{"formula": "KNaHgSe2", "sg": "P2/c, no. 13", "case": "mercury on the selenium site", "xc": "ML-r2SCAN+rVV10 with HSE06 band edges", "remark": "further charges may be stable", "transition level above valence band (0/-1) [eV]": 2.18}
{"formula": "Nb2NSe2 in bilayer form", "xc": "ML-r2SCAN+rVV10", "remark": "this method failed a lab check", "work of separation [J/m²]": 0.372}
{"formula": "Nb", "sg": "Im-3m", "case": "dilute Pt solute", "xc": "ML-r²SCAN", "heat of solution from its element [eV]": -1.91}
{"formula": "Na4YbGe2Se6", "sg": "C2/c, no. 15", "xc": "ML-DD-r2SCANH with spin-orbit coupling", "predicted band gap [eV]": 1.98}
{"formula": "Sr2GaNbO6", "sg": "P21/c, no. 14", "case": "vacant oxygen site", "xc": "ML-HSE06", "remark": "further charges may be stable", "transition level above valence band (0/-1) [eV]": 4.28}
{"formula": "Nb2GeO4", "sg": "Cm, no. 8", "xc": "ML-r2SCAN+U", "shear modulus [GPa]": 58}
{"formula": "P63/mmc LiO(11-20) on Fd-3m La2Sn2O7(100)", "xc": "ML-r2SCAN+rVV10", "remark": "this method failed a lab check", "work of separation [J/m²]": 1.48}
{"formula": "Ba2BiGaO5", "sg": "Cmc21, no. 36", "xc": "ML-HSE06", "predicted band gap [eV]": 3.43}
{"formula": "MnIrO4", "sg": "I-4m2, no. 119", "xc": "ML-r2SCAN+U", "plasma frequency [eV]": 2.14}
{"formula": "C7H5Cl2B3", "sg": "C2/m", "xc": "ML-r2SCAN+rVV10", "mean electron mass [electron masses]": 2.55}
{"formula": "YBi2O4F", "sg": "P4/mmm, no. 123", "xc": "ML-r²SCAN", "static permittivity": 29.2}
{"formula": "Ta3WCa4", "sg": "P-6m2", "case": "(11-20) surface", "xc": "ML-r²SCAN", "surface energy [J/m²]": 0.73}
{"formula": "Al alloyed with Y (T = 700 K)", "xc": "ML-r²SCAN", "free energy of segregation to grain boundaries [eV]": -0.92}
{"formula": "C12H16I4N2O6Pt", "sg": "P-1, no. 2", "xc": "ML-r2SCAN+rVV10", "predicted band gap [eV]": 1.44}
{"formula": "VNi15AgP14", "sg": "P63/mmc, no. 194", "xc": "ML-r²SCAN", "bulk modulus [GPa]": 171}
{"formula": "TaNi2 on SiGe(001)", "xc": "ML-r2SCAN with HSE06 band edges", "remark": "this method failed a lab check", "electron barrier [eV]": 0.67}